Values estimated by a neural network for real and hypothetical materials (not simulated directly):

ML-r2SCAN+rVV10 with HSE06 band edges predicts that defect chalcopyrite ZnAl2Se4(100) deposited on B3 AlSb(100) has a valence offset (film less substrate) of -1.18 eV.
ML-r²SCAN predicts that triclinic Rb2In2Sn4O11 (P-1, no. 2) has an electronic permittivity by r2SCAN of 3.87.
ML-r2SCAN+rVV10 with HSE06 band edges predicts that C2/m In2Ge2O7(111) on I-42d AgAlS2(110) has a valence offset (film less substrate) of -2.23 eV.
ML-r²SCAN gives rhombohedral AtFeO2 (R-3m, no. 166) (remark: without LO-TO splitting) a top optical phonon of 558 cm⁻¹.
ML-r2SCAN+U predicts that rhombohedral La2SbHO6 (R-3, no. 148) (calculated at 300 K) has an isotopically pure lattice thermal conductivity of 2.31 W/(m K).
ML-r2SCAN+rVV10 predicts that monolayer BiOBr contacted by VSe2 has a unrelaxed work of separation of 0.24 J/m².
ML-r2SCAN+rVV10 with HSE06 band edges gives orthorhombic Ba2ZnSb2(011) covered by hexagonal CuS(0001) (remark: this method failed a lab check) an electron barrier of 0.37 eV.
ML-r²SCAN predicts that a film of crystalline Mo3Ru on a-Al2O3, with 2 O/nm² at the interface (remark: a learned potential made the glass; this method failed a lab check) has an effective work function of 4.47 eV.